# Approximate values from a learned model for materials that may not exist (not simulated directly)

compound & symmetry & case & functional & remark & result \\
\hline
Y₆NiBr₁₀ & P1̄ & - & ML-r²SCAN+rVV10 & - & average electron effective mass 1.34 m_e \\
IMnGa₂O₈ & C2/m & - & ML-r²SCAN+U & - & estimated energy gap 0.87 eV \\
Sr2Zn3O5 & Amm2 & - & ML-DFT-r2SCAN & - & estimated energy gap 1.81 eV \\
YSc4Co12Ir6Sn2B10 & R3m & (0001) surface & an ML model of the study of adsorption in HSE06+D4 (starting from r²SCAN's structures) & - & ΔE_N* (HSE06+D4) -0.44 eV \\
NbZn₃/InP(110) interface & - & - & ML-r²SCAN with HSE06 band edges & this method failed a lab check & electron Schottky barrier 0.33 eV \\
amorphous Co61Sr31B8 oxynitride with 54% N & - & - & ML-r²SCAN with HSE06's shift & a learned potential made the glass; this method failed a lab check & estimated Tauc bandgap Eg 2.89 eV \\
NdSnF & Cmcm & - & ML-DFT-HSE06 & 4f levels left out & estimated energy gap 0.00 eV \\
CeWN₂ & Pnma & neutral N monovacancy (VN), in the nitrogen-rich limit & ML-DFT-r2SCAN & - & E_form 2.68 eV \\